Q: What does ML-r2SCAN with spin–orbit coupling give for monoclinic Be2Ge2AsP3 in C2?
A: The band gap Eg including spin-orbit coupling (r2SCAN) is 1.0 eV.

Q: What does ML-r2SCAN with spin–orbit coupling give for YGa(PO4)2 in I-4m2?
A: The band gap Eg including spin-orbit coupling (r2SCAN) is 5.1 eV.

Task: estimate the ML-r2SCAN with spin–orbit coupling result for rhombohedral RhScBr6 in R-3.
Answer: band gap Eg including spin-orbit coupling (r2SCAN) 1.6 eV

Task: estimate the ML-r2SCAN with spin–orbit coupling result for cubic Ca8Ba4Br3N6F3 in P23.
Answer: band gap Eg including spin-orbit coupling (r2SCAN) 2.1 eV